Estimated by a model fitted to DFT

| compound | functional | remark | work of separation W$_{sep}$ [J m⁻²] |
|---|---|---|---|
| La$_2$BiO$_2$ (101) deposited on Co$_2$B (110) | estimated r2SCAN+rVV10 | - | 2.6 |
| c-BN (110) deposited on KAgO (110) | estimated r2SCAN+rVV10 | - | 0.5 |
| Pb (111)/TiN (110) interface | estimated r2SCAN+rVV10 | this method has passed no lab check, and failed one on pairs that react | 1.6 |
| TmIn$_3$ (111) deposited on PdHg (110) | estimated r2SCAN+rVV10 | - | 2 |
| TaB$_2$ (10$\bar{1}$1) deposited on CdAs$_2$ (110) | estimated r2SCAN+rVV10 | this method failed a lab check: work of separation | 1.1 |
| SrMg (110) deposited on Hf (10$\bar{1}$1) | estimated r2SCAN+rVV10 | - | 1.9 |
| CuAl$_2$ (101) deposited on Mo$_5$Ge$_3$ (110) | estimated r2SCAN+rVV10 | - | 3.3 |
| TaO$_2$ (100) deposited on SrSn (010) | estimated r2SCAN+rVV10 | - | 1.1 |
| PtSb (10$\bar{1}$1) deposited on Nb$_2$Se$_3$ (10$\bar{1}$) | estimated r2SCAN+rVV10 | - | 0.9 |
| P4/mmm FePt(101) on R-3m B13C2(01-15) | estimated r2SCAN+rVV10 | - | 3.5 |
| Pmmn Cu3Ge(001) on Cmcm Y3Ge4(001) | estimated r2SCAN+rVV10 | - | 2.1 |
| Pm-3m Cu3Au(111) on R-3m Pt3Te4(0001) | estimated r2SCAN+rVV10 | - | 1.3 |